In0.1875Ga0.8125Sb/InAs0.0625P0.9375 heterostructure, coherently strained to (001)-oriented InP
functional: ML-HSE06 with spin–orbit coupling
remark: this method failed a lab check
band offset VBM(In0.1875Ga0.8125Sb) − VBM(InAs0.0625P0.9375): 1.31 eV

In0.1875Al0.8125As/Al0.375Ga0.625As0.8125P0.1875 heterostructure, coherently strained to (001)-oriented GaAs
functional: ML-HSE06 with spin–orbit coupling
remark: this method failed a lab check
band offset VBM(In0.1875Al0.8125As) − VBM(Al0.375Ga0.625As0.8125P0.1875): -0.11 eV